Surrogate-model predictions

- B2 TbMg(100) with a hexagonal MoC(10-11) overlayer: ML-predicted r2SCAN+rVV10 interfacial work of separation 3.42 J m-2
- tetragonal NbTe<sub>4</sub>(110) with a trigonal Co<sub>2</sub>AlSi<sub>2</sub>(11-20) overlayer: ML-predicted r2SCAN+rVV10 interfacial work of separation 1.17 J m-2
- hexagonal TaSi<sub>2</sub>(0001) with a C15 YPt<sub>2</sub>(111) overlayer: ML-predicted r2SCAN+rVV10 interfacial work of separation 3.95 J m-2
- fluorite-type PtIn<sub>2</sub>(111) with an anti-ThCr2Si2-type Gd<sub>2</sub>BiO<sub>2</sub>(103) overlayer: ML-predicted r2SCAN+rVV10 interfacial work of separation 0.96 J m-2